Neural-network predictions (not calculations):

[ML-r2SCAN+rVV10] C22H38F6MnN8O4P in P-1, no. 2: electron effective mass m* = 28 m_e
[ML-r2SCAN+rVV10] Au(001) on Li2SiO3(100) (lithium metasilicate structure) (remark: this method failed a lab check): reversible work per unit area to separate the interface into two free surfaces = 0.51 J m-2